Surrogate-model predictions

formula, case, functional, remark, result
wurtzite GaN, complex of substitutional lithium on the gallium sublattice and a C_i interstitial, ML-estimated HSE06, shallow levels aren't counted, ε(-1/-2) − E_V 3.17 eV
diamond cubic Si, nearest-neighbor pair of a H_i interstitial and a Cr atom at an interstitial site, ML-HSE06, shallow levels aren't counted, transition level above valence band (+1/0) 0.24 eV